Within ML-r2SCAN, tetragonal europium orthovanadate in No. 88 (at 300 kelvin) is found to have a frequency below which heat is carried (50%) of 65.7 cm-1. orthorhombic TiGe₁₄At₂Os₇ in No. 58 (at 300 kelvin) was studied in ML-r2SCAN, where its frequency below which heat is carried (50%) equals 45.0 cm-1. orthorhombic KRbAl₂O(AsO₄)₂ in No. 62 (at 300 kelvin) was studied in ML-r2SCAN, where its frequency below which heat is carried (50%) equals 117 cm-1. Within ML-r2SCAN, Zn2Hg2SeS3 in P21 (at 300 K) is found to have a frequency below which heat is carried (50%) of 28.3 cm-1. Within ML-r2SCAN, orthorhombic Ba₃ZrF₁₀ in No. 63 (at 300 kelvin) is found to have a frequency below which heat is carried (50%) of 52.2 cm-1. Within ML-r2SCAN, Bi2BeS4 in C2/m (at 300 K) is found to have a frequency below which heat is carried (50%) of 34.2 cm-1. Within ML-r2SCAN, monoclinic Mg₂PtRuO₆ in No. 12 (at 300 kelvin) is found to have a frequency below which heat is carried (50%) of 78.3 cm-1. rhombohedral RbTiSbO₄ in No. 148 (at 300 kelvin) was studied in ML-r2SCAN, where its frequency below which heat is carried (50%) equals 41.8 cm-1. Within ML-r2SCAN, triclinic Na₂Li₂GeO₄ in No. 2 (at 300 kelvin) is found to have a frequency below which heat is carried (50%) of 59.9 cm-1. Within ML-r2SCAN+rVV10, orthorhombic scandium oxychloride in No. 59 (at 300 kelvin) is found to have a frequency below which heat is carried (50%) of 101 cm-1. trigonal Co₃Nb₆O₁₁ in No. 164 (at 300 kelvin) was studied in ML-r2SCAN, where its frequency below which heat is carried (50%) equals 71.0 cm-1. Within ML-r2SCAN, orthorhombic RbCaLuTeF₁₀ in No. 62 (at 300 kelvin) is found to have a frequency below which heat is carried (50%) of 36.7 cm-1.